Estimates, from a fitted model

# ML-estimated a-axis lattice constant [Å]; ML-estimated volume per atom [Å³]
Ca<sub>4</sub>MnAu<sub>2</sub>O<sub>8</sub> (I4/mmm) 7.35 13.05
KHf3P5 (P63/mcm) 6.47 21.2
Al<sub>1.86</sub>Ga<sub>0.14</sub>O<sub>3</sub> (R-3c) 5.128 8.59
Tl<sub>2</sub>HfBr<sub>6</sub> (Fm-3m) 10.09 31.9
CsGeBO4 (I-4) 5.499 14.68
Zr2Pt2AlSb (I-42d) 6.49 20.2
MgMn3 (P63/mmc) 5.157 14.71
K<sub>2</sub>Sn<sub>2</sub>S<sub>3</sub> (R-3m) 7.05 29.6
Ni<sub>2</sub>Bi<sub>3</sub>Pt (P4/mmm) 4.217 20.3
Gd<sub>2</sub>SbO (P4/nmm) 4.769 22.7
CaNi<sub>6</sub> (Pm-3m) 4.707 13.25
TiFe0.3Co1.7 (Fd-3m) 7.18 12.59
Lu<sub>2</sub>Mn<sub>14</sub>B (P4<sub>2</sub>/mnm) 8.78 13.70
PdNi<sub>2</sub>Sc (Fm-3m) 4.147 13.75
Ba<sub>3</sub>Cu<sub>3</sub>Fe<sub>4</sub>O<sub>12</sub> (I4/mcm) 6.32 13.76
As<sub>4</sub>H<sub>4</sub>NClO<sub>6</sub> (P6/mmm) 6.85 13.13
LiNbSO<sub>6</sub> (R3c) 5.822 12.43
Cd0.48Mg0.52CO3 (R-3c) 4.817 10.28
ScNbB4 (P6/mmm) 3.259 9.42
Eu4CdI6 (P4/mnc) 9.46 38.6
CaCo<sub>1.814</sub>Cu<sub>0.056</sub>W<sub>1.6</sub>Fe<sub>0.4</sub> (I4/mmm) 6.58 15.96
Al0.56Sn0.03Ga0.3075In0.1025N (P63mc) 3.597 11.43
Gd<sub>0.85</sub>Sm<sub>0.15</sub>Mn<sub>2</sub>Ge<sub>2</sub> (I4/mmm) 4.239 17.86
BeH<sub>4</sub>N<sub>2</sub> (I4<sub>1</sub>/acd) 9.86 8.09
TaC<sub>0.95</sub>O<sub>0.05</sub> (Fm-3m) 4.628 10.94
Mo<sub>0.1</sub>Nb<sub>0.9</sub>Au<sub>2</sub>Si<sub>2</sub> (I4/mmm) 3.934 16.02
Ce<sub>2</sub>Ag<sub>2</sub>Mg (P4/mbm) 8.01 26.5
ZnCrTmO<sub>4</sub> (Fd-3m) 7.81 11.39
GdZn<sub>0.66</sub>Ga<sub>0.34</sub> (Pm-3m) 4.492 23.6
CsSbMoO<sub>6</sub> (Fd-3m) 11.37 15.67
Lu<sub>0.32</sub>Gd<sub>0.68</sub>VO<sub>4</sub> (I4<sub>1</sub>/amd) 7.16 13.52
Ru<sub>0.6</sub>Ir<sub>0.4</sub>Se<sub>2</sub> (Pa-3) 6.158 17.75